{"compound": "Ca₂TiS₄", "space_group": "Cmmm", "system": "(150) facet", "method": "ML-DFT-r2SCAN", "position of filled surface states above the valence band edge [eV]": 0.167}
{"compound": "C₇H₈N₂O₃", "space_group": "Pnma", "system": "(102) facet", "method": "ML-DFT-r2SCAN", "position of filled surface states above the valence band edge [eV]": 0.230}
{"compound": "Sr5Nb2O10", "space_group": "C2", "system": "(111) surface", "method": "ML-DFT-r2SCAN", "position of filled surface states above the valence band edge [eV]": 0.304}
{"compound": "LiRhF₆", "space_group": "R3̄", "system": "(0001) facet", "method": "ML-DFT-r2SCAN", "position of filled surface states above the valence band edge [eV]": 0.188}